Estimated by a model fitted to DFT

Calculations on a BaPbO<sub>3</sub>(001) [Imma]/InAs(100) [F-43m] stack with ML-r2SCAN+rVV10 yield a work of separation of 1.5 J/m².
Calculations on a NiSb(10-10) [P6<sub>3</sub>/mmc]/Nb<sub>5</sub>Si<sub>3</sub>(100) [I4/mcm] stack with ML-r2SCAN+rVV10 yield a work of separation of 2.6 J/m².
With ML-r2SCAN+rVV10, we obtain for the ε-TaN-structured TaN(11−20)/Ba(110) interface (remark: this method has passed no lab check, and failed one on pairs that react) a work of separation of 2 J/m².
Calculations on a BaSe(100) [Fm-3m]/MgTe(10-10) [P6<sub>3</sub>mc] stack with ML-r2SCAN+rVV10 yield a work of separation of 0.5 J/m².
With ML-r2SCAN+rVV10, we obtain for a Pa(110) [I4/mmm]/TaBO<sub>4</sub>(100) [I4<sub>1</sub>/amd] stack (remark: this method failed a lab check: work of separation) a work of separation of 2.7 J/m².
With ML-r2SCAN+rVV10, we obtain for the Ni<sub>2</sub>Si(210)/Au(001) interface (remark: this method has passed no lab check, and failed one on pairs that react) a work of separation of 2.9 J/m².
Calculations on a ZrTe<sub>2</sub>(0001) [P-3m1]/AgAlSe<sub>2</sub>(110) [I-42d] stack with ML-r2SCAN+rVV10 (remark: this method failed a lab check: work of separation) yield a work of separation of 0.2 J/m².
With ML-r2SCAN+rVV10, we obtain for a Ga<sub>4</sub>GeO<sub>8</sub>(20-1) [C2/m]/Ba<sub>2</sub>PbO<sub>4</sub>(001) [I4/mmm] stack a work of separation of 0.5 J/m².